Machine-learning estimates for possibly hypothetical materials (not calculations)

[ML-r2SCAN] Ti3Cr4Ag (space group P4/mmm): volume-normalized absorption cross section of a small nanosphere in water (700–1350 nm) = 4.32 μm²/μm³
[ML-r²SCAN+U+rVV10 shifted to the HSE06 gap] cubic CsInGe2Cl8 (space group Fd-3m, cubic): ideal solar conversion efficiency of a 0.5 micron thick PV cell without phonon-assisted absorption = 1.7 %
[ML-r2SCAN] hexagonal Ca2IrSi (calcium iridium silicide) (space group P-6m2, hexagonal): rms band velocity at the Fermi level = 5.76 ×10⁵ m/s
[ML-r2SCAN] tetragonal La4Tl4O4Se3S (space group P4mm, tetragonal): refractive index n = 2.70